Surrogate-model predictions:

Within ML-r²SCAN, orthorhombic Mg9Zr2Ga2SnPd3 (space group Amm2, orthorhombic) is found to have a ρλ along the most favorable axis of 17.3 ×10⁻¹⁶ Ω m².
Within ML-r²SCAN, LaYCo10 (space group Pmmm) is found to have a ρλ along the most favorable axis of 12.8 ×10⁻¹⁶ Ω m².
monoclinic Y6Mg7Sc7Pt4Rh4 (space group C2/m, monoclinic) was studied in ML-r²SCAN, where its ρλ along the most favorable axis equals 17.7 ×10⁻¹⁶ Ω m².
Within ML-r²SCAN, Hf2Fe3Al (space group P63/mmc) is found to have a ρλ along the most favorable axis of 19.7 ×10⁻¹⁶ Ω m².
Ba3Sc6Sn7Bi3 (space group I4/mmm) was studied in ML-r²SCAN+rVV10, where its ρλ along the most favorable axis equals 37.7 ×10⁻¹⁶ Ω m².
Within ML-r²SCAN, Sr3TaIn3As2 (space group P-62m) is found to have a ρλ along the most favorable axis of 29.6 ×10⁻¹⁶ Ω m².
trigonal Cr3N2 (space group P-3m1, trigonal) was studied in ML-r²SCAN, where its ρλ along the most favorable axis equals 16.4 ×10⁻¹⁶ Ω m².
Within ML-r²SCAN+rVV10, tetragonal La2PtBi4 (space group P-4m2, tetragonal) is found to have a ρλ along the most favorable axis of 14.4 ×10⁻¹⁶ Ω m².